Rough figures, taken from calculations and perturbed at random

## zinc-blende InP, Be interstitial in charge state +2
approximate r2SCAN results
rate-limiting migration barrier (in all three dimensions): 1.08 eV

## ZnS [F-43m], interstitial Ga diffusion, zinc-blende, charge +1
approximate HSE06 results
migration barrier (in all three dimensions): 0.42 eV